Estimates, from a fitted model

For each compound: ML-estimated hardness [gigapascals]; ML-estimated thermal conductivity k [W/(m K)]; ML-estimated Young's modulus [GPa]; ML-estimated melting temperature [K]
Dy2FeSi4: 8.1, 2.70, 175, 1600
LaFeB4: 19.3, 13.0, 321, 2200
GaPd3: 2.98, 38.7, 162, 1500
PSi3 (space group Imma): 8.4, 19.5, 126, 1300
SrSbCuS3: 1.83, 0.78, 56, 1000
WC0.08B4.12: 36.3, 55, 547, 2500
Ti2BS: 10.6, 31.1, 270, 2200
ordered ZrSi0.5Sn0.5: 6.4, 22.8, 174, 2100
BaLuCuS3 (space group Cmcm): 2.97, 1.41, 84, 1600
Ti0.1Ta0.9C: 30.2, 36.2, 523, 3700
BaLuAgO3: 5.5, 1.94, 106, 1800
BaInSe3: 1.93, 0.59, 45.0, 1200
BaGaAlSe4: 2.35, 1.17, 47.4, 1400
Ti2RuPdP2: 7.9, 4.38, 242, 1800
Zn0.3Pt1.7: 1.95, 43.1, 202, 1700
Si0.95Sn0.05: 9.0, 33.8, 138, 1400